| compound | theory | remark | result |
|---|---|---|---|
| InAlAs (In fraction 0.875)/InAsSb (Sb fraction 0.5) on a (001) Al0.6875Ga0.3125Sb substrate | ML-HSE06 with spin–orbit coupling | this method failed a lab check | conduction band step from In0.875Al0.125As to InAs0.5Sb0.5 0.1 eV |
| amorphous iron-tungsten-silicon alloy (71 at.% Fe, 23 at.% W and 6 at.% Si) | ML-DFT (r2SCAN) | a learned potential made the glass; the modulus is about 15% above a fully relaxed glass's | Young's modulus (Y) 169 GPa |